IrGa on ZnSe(110) by ML-r2SCAN with HSE06 band edges (remark: this method failed a lab check) -> electron barrier 0.98 eV
Y₁₇Zr₆WO₃₆ [P1, no. 1] by ML-HSE -> estimated band gap 1.27 eV
Ta₂CoB₂(100) surface [P4/mbm, no. 127] by ML-r²SCAN -> adsorption energy of O by r2SCAN -2.32 eV
stack of two ScCl₃ monolayers by ML-r2SCAN+rVV10 (remark: this method failed a lab check) -> work of separation 0.162 J/m²
ordered BeSn₀.₅Si₀.₅N₂ [Pc, no. 7] by ML-r²SCAN -> shear modulus 134 GPa
Sm₂CoGa₈ [P4/mmm, no. 123] by ML-r²SCAN (remark: 4f levels left out) -> estimated band gap 0.00 eV
Ir₂O(C₄O₄)·H₂O [C2/m, no. 12] by ML-r2SCAN+rVV10 -> hole mass 1.59 m_e
amorphous Ca₁₉.₂Al₁₃.₂In₇.₂P₃O₅₇.₄ by ML-r2SCAN with HSE06's shift (remark: a learned potential made the glass; this method failed a lab check) -> estimated Tauc gap 4.23 eV
amorphous GeTeSe (atomic ratio Ge:Te:Se = 19:41:40) by ML-r²SCAN (remark: a learned potential made the glass) -> static dielectric constant 15.6
monolayer InSe in contact with CoSi₂(111) by ML-r2SCAN+rVV10 -> unrelaxed work of separation 0.32 J/m²
Ru₃OsSi₄ [R3, no. 146] by ML-r²SCAN -> estimated band gap 0.22 eV
film of PbI₂(0001) on cubic ZnS(110) by ML-r2SCAN+rVV10 (remark: this method failed a lab check) -> work of separation 0.18 J/m²
amorphous ZrTeSe (atomic ratio Zr:Te:Se = 8:12:80) by ML-r²SCAN (remark: a learned potential made the glass) -> static dielectric constant 13.2
Be₇Zn₇CuNiO₁₆ [P-4m2, no. 115] by ML-HSE -> electronic permittivity 3.57
interface of Sn₀.₁₂₅Si₀.₈₇₅ with In₀.₁₂₅Ga₀.₈₇₅As₀.₇₅P₀.₂₅, strained to InP (110) by ML-HSE06+SOC (remark: this method failed a lab check) -> hole barrier from the first layer into the second 0.17 eV
CoSi(110) on top of SiC(110) [F-43m] by ML-r2SCAN+rVV10 with HSE06 band edges (remark: this method failed a lab check) -> electron barrier 0.57 eV
Ga2SnGe5 [P-42m] by ML-r²SCAN -> plasma frequency 1.44 eV
Zn₂Ga(001) surface [Pnma, no. 62] by ML-BEEF-vdW, on RPBE's structures -> adsorption energy of CO by BEEF-vdW -0.11 eV
ordered KNa₂BSe₁.₅S₁.₅ [P1, no. 1] by ML-r2SCAN+rVV10 -> estimated band gap 2.75 eV
BYO₃ [Pnma, no. 62], boron vacancy (Vac(B)) diffusion, ion charge: 3, path: the easiest by ML-HSE06 on a learned potential's paths -> migration barrier 1.64 eV
Rb₂YTlHgSe₇ [P2₁, no. 4] by ML-r2SCAN+rVV10 -> mean lattice thermal conductivity with one isotope of each element at 300 K by the Boltzmann equation in r2SCAN 0.41 W/(m K)
interface of CaSnO₃ with Bi₀.₅La₀.₅GaO₃, strained to GdScO₃ (001) by an ML model of a dielectric-dependent hybrid+SOC (remark: this method failed a lab check) -> electron barrier from the first layer into the second 0.60 eV
Zn(0001) on YTaO4(−111) (M′-fergusonite structure) by ML-r2SCAN+rVV10 with HSE06 band edges -> electron barrier 1.46 eV
a-Zr₀.₈Mg₀.₂O₁.₈ gate dielectric on GaAs by ML-r2SCAN with hybrid band edges (remark: a learned potential made the glass; this method failed a lab check) -> electron barrier 1.69 eV
amorphous Al₃₆.₈Y₃.₂O₆₀ by ML-r2SCAN+rVV10 (remark: a learned potential made the glass) -> density 3.37 g/cm³
BaGa₂Ge₂O₈ [P2₁/c, no. 14], Ga(Ge) defect by ML-HSE (remark: further charges may be stable) -> transition level above valence band (0/-1) 1.47 eV
amorphous Zr₃₂.₂Ca₁.₇O₆₆.₁ by ML-r2SCAN+rVV10 (remark: a learned potential made the glass) -> Young's modulus 136 GPa
Cs₂PdSi₅S₁₂ [C2, no. 5], As(S) defect by an ML model of the study of a defect (r2SCAN, against HSE06's band edges) (remark: further charges may be stable) -> defect's formation energy in mid-gap, under the growth that favours it 1.49 eV
Nb [Im-3m], dilute Cr solute by ML-r²SCAN -> heat of solution from its element 0.41 eV
Mg(0001) on top of orthorhombic perovskite-type YAlO₃(001) by ML-r2SCAN+rVV10 (remark: this method failed a lab check) -> work of separation 1.08 J/m²
interface of Na₀.₅K₀.₅NbO₃ with Ag₀.₅K₀.₅TaO₃, strained to SrHf₀.₇₅Ti₀.₂₅O₃ (001) by an ML model of a dielectric-dependent hybrid+SOC (remark: this method failed a lab check) -> hole barrier from the first layer into the second 0.02 eV
Ga₃NpO₆F₂ [Cmmm, no. 65] by ML-G0W0 with spin-orbit coupling -> estimated band gap 2.94 eV